Values estimated by a neural network for materials that may not exist (not calculations):

crystal, symmetry, method, ε2^inter(1.25 eV)
Mg4ZnGa3, Immm, ML-r2SCAN meta-GGA, 25.5
TaTi2Ni5Sb3Pd10, P4mm, ML-r2SCAN meta-GGA, 38.1
BeSc5S6, C2/m, ML-r2SCAN meta-GGA, 10.3
LaZrRhAu2, P3m1, ML-r2SCAN meta-GGA, 23.3
Ni9PdGa2, P4/mmm, ML-r2SCAN meta-GGA, 41.0
CaNiAl4, Cmcm, ML-r2SCAN meta-GGA, 29.3
La8RhGe5, I-4, ML-r2SCAN meta-GGA, 24.6
Hf12Zr5Ta15N6O2, Ibam, ML-r2SCAN meta-GGA, 29.7
Zr8ZnIn4C8, P2/c, ML-r2SCAN meta-GGA, 22.5
Zr9Al6Ga5Ru20, P2/m, ML-r2SCAN meta-GGA, 15.1
Sc2ZnGa3, Pmm2, ML-r2SCAN meta-GGA, 21.8
Ti2Al3CrAgIr2, P-62m, ML-r2SCAN meta-GGA, 31.4
ZrCr7Fe7NiSb16, P-3m1, ML-r2SCAN meta-GGA, 24.2
BaSr2Mg6Zn3Ni3, P4/mmm, ML-r2SCAN meta-GGA, 18.7
Ag2Au4Sn3, C2/m, ML-r2SCAN meta-GGA, 38.3
YPdSr, I4mm, ML-r2SCAN meta-GGA, 22.0
BaSc2Bi2S, P4/mmm, ML-r2SCAN+rVV10, 8.9
Y2FeIr3, R-3m, ML-r2SCAN meta-GGA, 39.1
AuBiSn, P4_2/mmc, ML-r2SCAN meta-GGA, 47.4
ZrMnW2Ir2Rh2, P-4m2, ML-r2SCAN meta-GGA, 33.5
Hf5Pb3Se, P6_3/mcm, ML-r2SCAN meta-GGA, 23.0
PdRh2Ir, I4/mmm, ML-r2SCAN meta-GGA, 64
La3Ag2In2, Cmmm, ML-r2SCAN meta-GGA, 28.7
Ir3In, P6_3/mmc, ML-r2SCAN meta-GGA, 42.3
Ba2Au4Sn3In, P-4m2, ML-r2SCAN meta-GGA, 18.9
LaIrCu11, C2/m, ML-r2SCAN meta-GGA, 36.3
KRu2O4, P2/m, ML-r2SCAN+U, 2.55
MgScSe2, P-3m1, ML-r2SCAN meta-GGA, 4.07
Y3Zn4Ga2, C2/m, ML-r2SCAN meta-GGA, 24.6
AgTaSe3, Cmcm, ML-r2SCAN meta-GGA, 4.39
Ba3AgIn, Cmcm, ML-r2SCAN meta-GGA, 17.8
La2NiRhSn4, Amm2, ML-r2SCAN meta-GGA, 18.1